Output of a DFT surrogate (not simulated directly).

formula & symmetry & method & CBM effective mass [m_0] \\
\hline
BaTiGeO5 & C2/c & ML-r2SCAN+U & 1.38 \\
rhombohedral Tl(OH)$_3$ & No. 148 & ML-r2SCAN & 0.33 \\
triclinic Cs$_2$MgH$_2$F$_2$ & No. 1 & ML-r2SCAN & 0.75 \\
NaTl2GaF6 & Fm-3m & ML-r2SCAN & 0.53 \\
monoclinic BiAlSn$_6$O$_{16}$ & No. 12 & ML-r2SCAN & 0.237 \\
triclinic Ti$_3$FeO$_8$ & No. 1 & ML-r2SCAN+U & 7.2 \\
orthorhombic Ba$_3$Zn$_2$(BO$_3$)$_3$F & No. 62 & ML-r2SCAN & 0.53 \\
monoclinic Na$_3$Cd$_2$OsO$_6$ & No. 12 & ML-r2SCAN & 3.1 \\
monoclinic SrRhF$_5$ & No. 15 & ML-r2SCAN & 2.00 \\
CdPdSn2O6 & Cmmm, #65 & ML-r2SCAN & 0.34 \\
tetragonal ordered Cd$_{0.8}$Zn$_{0.2}$S & No. 79 & ML-r2SCAN & 0.176 \\
tetragonal Cu$_2$MgSnTe$_4$ & No. 82 & ML-r2SCAN+rVV10 & 0.223 \\
monoclinic CaMnInCl$_5$ & No. 15 & ML-r2SCAN+U+rVV10 & 2.01 \\
orthorhombic Ga$_2$GeO$_4$(OH)$_2$ & No. 33 & ML-r2SCAN & 0.35 \\
Cu2CdGeTeS3 & Cm & ML-r2SCAN & 0.132 \\
monoclinic Si$_{20}$H$_{22}$F$_4$O$_6$S$_2$ & No. 5 & ML-r2SCAN+rVV10 & 2.09 \\
ThI3Cl & C2/m, #12 & ML-r2SCAN+rVV10 & 3.2 \\
KYHf3CN4 & P63mc & ML-r2SCAN & 0.48 \\
orthorhombic Ca$_2$C$_3$ & No. 58 & ML-r2SCAN, without spin-orbit coupling, over all directions & 0.70 \\
orthorhombic LiCuMg$_2$Te$_3$ & No. 63 & ML-r2SCAN+rVV10 & 0.37 \\
SrNiCr2O8 & R3m & ML-r2SCAN+U & 6.0 \\
SrMgS2 & R-3m & ML-r2SCAN+rVV10 & 0.47 \\
monoclinic BaCa$_2$SnTe$_2$Se$_2$ & No. 13 & ML-r2SCAN+rVV10 & 0.38 \\
monoclinic Mg$_5$SnO$_4$(BO$_3$)$_2$ & No. 10 & ML-r2SCAN & 0.51 \\
Ba3Se2As & P-62m & ML-r2SCAN+rVV10 & 0.38 \\
monoclinic SrMg$_5$Sb$_4$ & No. 12 & ML-r2SCAN+rVV10 & 0.38 \\
orthorhombic C$_{20}$H$_{30}$Br$_2$Th & No. 42 & ML-r2SCAN+rVV10 & 20.8 \\
orthorhombic Y$_2$Ag$_3$DyO$_6$ & No. 43 & ML-r2SCAN & 0.61 \\
rhombohedral MgPbO$_3$ & No. 148 & ML-r2SCAN & 0.28 \\
hexagonal Co$_3$MnO$_8$ & No. 186 & ML-r2SCAN+U & 13.6 \\
monoclinic SrNSe$_2$ & No. 6 & ML-r2SCAN+rVV10 & 0.73 \\
rhombohedral MgCo$_2$O(BO$_3$)$_2$ & No. 155 & ML-r2SCAN & 15.2 \\